Estimates, from a fitted model

# ML-estimated band gap E_g [eV]; ML-estimated linear thermal expansion coefficient [10⁻⁶/K]; ML-estimated volume per atom [Å³ per atom]; ML-estimated bulk modulus [GPa]
K4IrO4, 1.05, 24.4, 18.89, 36.0
KTa3(GeO6)2, 4.08, 4.5, 14.16, 97
K3Zn(BSe2)5, 2.64, 23.5, 25.1, 18.2
Tl4Cd0.2Mn0.8I6, 2.61, 28.9, 37.9, 16.9
Ba0.06Sr0.94YSi4N7, 4.79, 5.2, 11.66, 180
Ba3Ge3.6Si2.4O12N2, 4.91, 8.5, 14.46, 82
In0.29Ga0.71As, 1.04, 6.2, 24.0, 68
InAs0.57P0.43, 0.79, 5.0, 26.7, 62